Cs$_2$KAlF$_6$(1 1 1) slab (Fm-3m), from the bulk band edges by ML-HSE06 hybrid DFT => ionisation energy 6.98 eV
Al, dilute limit of Ta doping by ML-r2SCAN meta-GGA => dissolution energy from the elemental solute -0.74 eV
RbLa$_2$CuGa$_2$Ta$_2$O$_{12}$ (P4$_2$/n) by ML-HSE06 hybrid DFT => estimated energy gap 2.65 eV
BaGd(O2)2 (C2/m), (100) surface by ML-r2SCAN meta-GGA => E$_{surf}$ 0.45 J/m2
Sn$_2$VO$_2$(PO$_4$)$_2$ (Pm-3m) by ML-r²SCAN+U => estimated energy gap 1.68 eV
Li$_2$ZnGeSe$_4$ (I-4), vacancy on the Se sublattice, growth conditions most conducive to defect formation by ML-r²SCAN with HSE06 band edges (remark: further charges may be stable) => formation energy for E$_F$ in the middle of the band gap 1.82 eV
Si$_{0.62}$Sr$_{0.29}$B$_{0.09}$O$_{0.71}$N$_{0.63}$ glass by ML-r²SCAN+rVV10 (remark: a learned potential made the glass) => formation energy per atom (E$_{form}$) -2.15 eV/atom
Sn$_4$Si$_5$Te$_{18}$ (C2/c) by ML-r2SCAN meta-GGA => electronic dielectric constant 10.7
MgBeTe2 (R3m), neutral Te vacancy, Te-rich by ML-r²SCAN+rVV10 => energy of formation 3.50 eV
Li$_2$Sm$_3$CuNi$_6$ (P-4) by ML-r²SCAN+rVV10 => bulk modulus 95 GPa
YNi on a BeTe(001) substrate by ML-r2SCAN meta-GGA => interfacial energy σ -0.75 J/m2
AcMnOs(0 1 1) slab (Imma) by ML-r2SCAN meta-GGA => vacuum work function 2.40 eV
PtAl (Pnma), (102) surface by ML-r2SCAN meta-GGA => vacuum work function 4.55 eV
HfTa$_3$(40-41) slab (P6/mmm) by ML-r2SCAN meta-GGA => E$_{surf}$ 2.36 J/m2
P4/mmm PdHg(111)/Fm-3m CaO(100) by ML-r²SCAN+rVV10 (remark: this method failed a lab check) => work per unit area to separate the interface into two free surfaces 0.92 J/m2
interface between Li(110) and rhombohedral perovskite-structured LaAlO$_3$(10−10) by ML-r²SCAN+rVV10 (remark: this method failed a lab check) => reversible work per unit area to separate the interface into two free surfaces 1.20 J/m2